Neural-network predictions for real and hypothetical materials.

Calculations on a F_S center in Si₂SeS₃ (Cm, #8) with ML-r²SCAN+rVV10 with HSE06 band edges (remark: further charges may be stable) yield a charge-state transition level (0/−1) referenced to the VBM of 2.37 eV.
Calculations on a Ge_As center in Ga₇InAs₈ (F4̄3m, #216) with ML-HSE06 (remark: further charges may be stable) yield a charge-state transition level (0/−1) referenced to the VBM of 0.04 eV.